These calculated values have been blurred a little, so none is exact

Within approximate HSE06, a V_O vacancy beside a F atom occupying an O site in monoclinic ZrO2 (P21/c) is found to have a transition level below conduction band (+1/0) of -0.06 eV.